Estimates, from a fitted model

For each compound: ML-estimated band gap E_g [electron-volts]; ML-estimated elastic modulus [GPa]; ML-estimated coefficient of thermal conductivity [W/(cm K)]
LaCr0.98Se0.02O3 = 2.94 240 0.0459
Cs6Te3Hg2I22 = 1.56 16 0.00309
Cs3Nb9S4O32 = 3.35 90 0.0177
DyBi2IS4 = 1.28 53 0.0059
LuTeCl (P63mc) = 2.30 44 0.0226
RbNd3GeSe7 = 2.04 58 0.0065
MgZn2CdTe4 = 2.18 47 0.0218
Al3Rb3Ge7S20 = 3.29 39 0.0100
Fe0.95Co0.05AsO4 = 2.49 100 0.052
Ti1.8Sn1.2O5 = 2.13 120 0.0250
AgPrS2 (P21/c) = 2.08 74 0.0096
W0.9P0.1S2 = 2.09 90 0.471
Ba0.97Sr0.03Na2SnS4 = 3.19 39 0.0125
TiRb2I6 = 0.95 15 0.00451
RbY0.95Eu0.05Te2O6 (Pnma) = 3.26 51 0.0126
V2La2Na2O9 = 3.43 90 0.0247
Lu2Ge3Te3S6 = 1.70 40 0.0120
Li0.12Zn0.8Ge1.2Al0.88N3 = 3.84 260 0.122
MgP2 = 2.12 68 0.072
ZrTe0.1Se1.9 = 0.90 56 0.0400
Ga4Hg10.95Na0.05P4Cl16 = 2.98 23 0.0054
BiOCl0.39I0.61 = 1.91 57 0.0094
Ag3TaSe4 = 2.26 26 0.0097
Ba3Ta2O8 = 5.17 79 0.0188
cesium tetrabromogallate = 4.68 13 0.00491
Sn2SbS1.65Se0.35I3 = 1.56 25 0.00478
Ti2Gd2Se2O5 (I4/mmm) = 1.18 130 0.0242
MgSn2P1.25N0.75O10 = 4.37 110 0.0317
NaCaB5O9 = 5.41 76 0.0280
K2Cd(SO3)2 = 5.28 47 0.0143
TaMoF6 = 2.25 48 0.0215
CuY2KSe4 = 1.70 65 0.0156